Estimates from a network trained on simulations.

| compound | symmetry | case | method | energy of formation [eV] |
|---|---|---|---|---|
| Ag2GeP2 | I-42d | neutral Ag vacancy, Ag-rich | ML-DFT (r2SCAN) | 0.35 |
| Cs2KAs | P63/mmc, hexagonal | neutral vacancy on the arsenic sublattice, As-rich | ML-DFT (r2SCAN) | 2.31 |
| Pb5HfTi4O15 | Cm, monoclinic | neutral vacancy on the oxygen sublattice, O-rich | ML-r²SCAN+U | 5.30 |
| Cr3Se2 | P4/m | neutral Cr vacancy, Cr-rich | ML-DFT (r2SCAN) | 0.01 |
| Y4TiV3B5 | Pmm2, orthorhombic | neutral vacancy on the titanium sublattice, Ti-rich | ML-DFT (r2SCAN) | 3.01 |
| Sr6TaO8 | Fm-3m | neutral O vacancy, O-rich | ML-DFT (r2SCAN) | 6.50 |
| GdTiN2 | R-3m | neutral N vacancy, N-rich | ML-DFT (r2SCAN) | 3.50 |
| Cs18O5Te3 | P21/m | neutral O vacancy, O-rich | ML-DFT (r2SCAN) | 3.54 |
| ZnSiN2 | Pna21, orthorhombic | neutral vacancy on the silicon sublattice, Si-rich | ML-DFT (r2SCAN) | 10.95 |
| K2Ag2GeS4 | Fddd | neutral Ag vacancy, Ag-rich | ML-DFT (r2SCAN) | 1.09 |
| Ba2CaBeO4 | P21/c, monoclinic | neutral vacancy on the oxygen sublattice, O-rich | ML-DFT (r2SCAN) | 6.43 |
| Sr3WN4 | C2/c | neutral Sr vacancy, Sr-rich | ML-DFT (r2SCAN) | 5.58 |